Crystal, Theory, Remark, Energy of formation from the elements [eV per atom]
amorphous In40La37Hf12Co11 oxide, ML-r2SCAN+rVV10, a learned potential made the glass, -2.82
"glassy hafnium tantalum germanium scandium oxide (Ta/(Hf+Ta+Ge+Sc) = 0.29, Ge/(Hf+Ta+Ge+Sc) = 0.26, Sc/(Hf+Ta+Ge+Sc) = 0.03)", ML-r2SCAN+rVV10, a learned potential made the glass, -2.98